Approximate values from a learned model for materials that may not exist (not first-principles results):

an ML model of the study of adsorption in HSE06 (starting from r²SCAN's structures) run on NaAl3 (10-14) surface (R-3m, No. 166) finished: ΔE_H* (HSE06) = -0.19 eV
an ML model of the study of adsorption in HSE06 (starting from r²SCAN's structures) run on Fr2Li2CaGeSeO7 (01-12) surface (R3, No. 146) finished: H2O adsorption energy (HSE06) = -0.88 eV
an ML model of the study of adsorption in HSE06 (starting from r²SCAN+rVV10's structures) run on CaTi4Al12Pt6 (131) surface (Cmmm, No. 65) finished: ΔE_S* (HSE06) = -2.77 eV
an ML model of the study of adsorption in HSE06+D4 (starting from r²SCAN's structures) run on Mg32Sc8O9 (100) surface (Fm-3m, No. 225) finished: E_ads of CO (HSE06+D4) = -1.90 eV
an ML model of the study of adsorption in HSE06 (starting from r²SCAN's structures) run on SrCr2Al3 (0001) surface (P6/mmm, No. 191) finished: HCOO adsorption energy (HSE06) = -3.12 eV
ML-r²SCAN run on Y3Ru2Hg (111) surface (Cmme, No. 67) finished: CO adsorption energy using the regularized-restored SCAN (r²SCAN) functional = -2.89 eV
ML-r²SCAN run on Na3Pd4Ge4 (110) surface (I-43m, No. 217) finished: adsorption energy E_ads of O at the r2SCAN level = -0.44 eV
ML-RPBE run on Sr3Ta2O7 (001) surface (I4/mmm, No. 139) finished: DFT-RPBE adsorption energy E_ads of O = -0.80 eV
an ML model of the study of adsorption in HSE06 (starting from r²SCAN's structures) run on Nb15Rh (111) surface (Pm-3m, No. 221) finished: OH adsorption energy (HSE06) = -1.90 eV
ML-RPBE run on W2CoAs3 (301) surface (Pnma, No. 62) finished: DFT-RPBE adsorption energy E_ads of N = -0.51 eV
ML-RPBE run on Hf5Hg3 (001) surface (P4/mmm, No. 123) finished: E_ads of OH (RPBE) = -1.38 eV
ML-RPBE run on In31La29O (33-1) surface (Cm, No. 8) finished: E_ads of CO (RPBE) = -1.41 eV
ML-RPBE run on NdAuTe (102) surface (P4/nmm, No. 129) finished: DFT-RPBE adsorption energy E_ads of H = 0.28 eV
ML-r²SCAN run on LaRuRhSi2 (100) surface (I-4m2, No. 119) finished: adsorption energy E_ads of O at the r2SCAN level = -2.03 eV
an ML model of the study of adsorption in HSE06+D4 (starting from r²SCAN's structures) run on Na2MgGaSe4 (Pmn21), (120) surface finished: energy of adsorption of sulfur from D4-corrected HSE06 = 0.13 eV
ML-RPBE run on FeNiGe (P63/mmc), (0001) surface finished: DFT-RPBE adsorption energy E_ads of N = 0.56 eV
ML-r²SCAN run on Sc11Mg9Zn4 (001) surface (C2, No. 5) finished: adsorption energy E_ads of Cl at the r2SCAN level = -2.99 eV
an ML model of the study of adsorption in HSE06 (starting from r²SCAN's structures) run on Cu2Bi (001) surface (P4/nmm, No. 129) finished: ΔE_H* (HSE06) = 0.60 eV
ML-r²SCAN run on Fe2WAl (Fm-3m), (110) surface finished: adsorption energy E_ads of H at the r2SCAN level = -0.88 eV
an ML model of the study of adsorption in HSE06 (starting from r²SCAN+rVV10's structures) run on Sr6In5Sn2Pt3Au2 (Pm), (010) surface finished: ΔE_S* (HSE06) = -1.93 eV
ML-RPBE run on InVO4 (I41/a), (001) surface finished: DFT-RPBE adsorption energy E_ads of C = 4.39 eV
ML-RPBE run on Ta5Mo10Ir3 (112) surface (C2/m, No. 12) finished: DFT-RPBE adsorption energy E_ads of H = -0.76 eV
ML-RPBE run on Zr2InSi3 (001) surface (Pm, No. 6) finished: DFT-RPBE adsorption energy E_ads of H = 0.04 eV
ML-RPBE run on Sc4AuCBi (Cmcm), (001) surface finished: DFT-RPBE adsorption energy E_ads of N = -1.71 eV
ML-r²SCAN run on Sc5Al (Cmmm), (010) surface finished: adsorption energy E_ads of O at the r2SCAN level = -3.88 eV
an ML model of the study of adsorption in HSE06+D4 (starting from r²SCAN's structures) run on KTa8C4Se8 (11-2) surface (Cm, No. 8) finished: energy of adsorption of oxygen from D4-corrected HSE06 = -0.13 eV
an ML model of the study of adsorption in HSE06 (starting from r²SCAN's structures) run on Rh2PdO4 (010) surface (C2/m, No. 12) finished: ΔE_F* (HSE06) = 0.09 eV
ML-RPBE run on TaSnIr7Rh7 (103) surface (Pmmm, No. 47) finished: DFT-RPBE adsorption energy E_ads of N = -0.58 eV
ML-r²SCAN run on MnInSi (P21), (10-2) surface finished: adsorption energy E_ads of Cl at the r2SCAN level = -1.25 eV
ML-r²SCAN run on CrPt3 (Pm-3m), (221) surface finished: NH3 adsorption energy using the regularized-restored SCAN (r²SCAN) functional = -1.25 eV
ML-RPBE run on Zr3Co2SnGe5 (01-15) surface (R-3m, No. 166) finished: DFT-RPBE adsorption energy E_ads of N = -0.54 eV
an ML model of the study of adsorption in HSE06+D4 (starting from r²SCAN's structures) run on VSbO4 (010) surface (P2/c, No. 13) finished: E_ads of OH (HSE06+D4) = 0.79 eV